Estimates for ideal, clean interfaces

{"formula": "C2/m Ni3Sn4(001) on Pm-3m NiAl(111)", "xc": "surrogate r2SCAN+rVV10", "work of separation [J/m²]": 2.6}
{"formula": "Pt₃Sn(111) on a rutile-type GeO₂(110) substrate", "xc": "surrogate r2SCAN+rVV10", "remark": "this method failed a lab check: a work of adhesion's change between two substrates", "work of separation [J/m²]": 0.9}
{"formula": "I-4m2 KGa₃(112) on a P4mm BaTiO₃(100) substrate", "xc": "surrogate r2SCAN+rVV10", "work of separation [J/m²]": 1}
{"formula": "Fm-3m Cu(110) on a Fm-3m TbAs(100) substrate", "xc": "surrogate r2SCAN+rVV10", "work of separation [J/m²]": 1.9}
{"formula": "Pnma LaAsTe(001) on P21/c Ba2Bi2O5(100)", "xc": "surrogate r2SCAN+rVV10", "work of separation [J/m²]": 1.3}
{"formula": "Fm-3m TbAs(100) on I4/mcm Zr2Si(211)", "xc": "surrogate r2SCAN+rVV10", "work of separation [J/m²]": 1.9}
{"formula": "Pnnm CrB₄(101) on a Fm-3m Co₂MnGa(110) substrate", "xc": "surrogate r2SCAN+rVV10", "work of separation [J/m²]": 4}
{"formula": "P4/nmm BiOF(001) on a P2/c YTaO₄(001) substrate", "xc": "surrogate r2SCAN+rVV10", "work of separation [J/m²]": 1.3}
{"formula": "Pm-3m VTc(111) on a Pna2₁ MgSiN₂(010) substrate", "xc": "surrogate r2SCAN+rVV10", "remark": "this method failed a lab check: work of separation", "work of separation [J/m²]": 3}
{"formula": "Im-3m Mo(100) on a Pnnm CaBr₂(100) substrate", "xc": "surrogate r2SCAN+rVV10", "remark": "this method failed a lab check: work of separation", "work of separation [J/m²]": 0.7}
{"formula": "F-43m NiMnSb(111) on a P6₃/mmc Zn(0001) substrate", "xc": "surrogate r2SCAN+rVV10", "work of separation [J/m²]": 2.4}
{"formula": "Fm-3m PrH₂(111) on an Immm Sr₂PdO₃(101) substrate", "xc": "surrogate r2SCAN+rVV10", "remark": "this method failed a lab check: work of separation", "work of separation [J/m²]": 1}